{"compound": "β-AlIn₀.₂₅Ga₀.₇₅O₃–β-AlGaO₃ heterointerface, (010) orientation, at the in-plane lattice constant of β-AlGaO₃", "method": "an ML model of a dielectric-dependent hybrid + spin-orbit coupling", "remark": "this method failed a lab check", "valence band step from β-AlGaO₃ to β-AlIn₀.₂₅Ga₀.₇₅O₃ [eV]": -0.04}
{"compound": "largely disordered Tl₃Ni/a-HfSiO₄", "method": "ML-DFT-r2SCAN", "remark": "a learned potential made the glass; this method failed a lab check", "WF_eff [eV]": 4.06}
{"compound": "crystalline NbTaC2 on amorphous HfO2 with 2 O/nm² between them", "method": "ML-DFT-r2SCAN", "remark": "a learned potential made the glass", "W_sep (unrelaxed) [J/m²]": 3.49}
{"compound": "Nd₃Y₄Pt₃", "space_group": "P6₃mc", "method": "ML-DFT-r2SCAN", "plasma frequency [eV]": 1.57}